Ta$_{0.7}$Zr$_{0.3}$O$_{2.35}$/Ge by ML-r2SCAN with hybrid band edges (remark: a learned potential made the glass; this method failed a lab check) -> CBO (barrier for electrons) 1.8 eV
La$_{0.9}$Ta$_{0.1}$O$_{1.6}$/GaN by ML-r2SCAN with hybrid band edges (remark: a learned potential made the glass; this method failed a lab check) -> CBO (barrier for electrons) 1.8 eV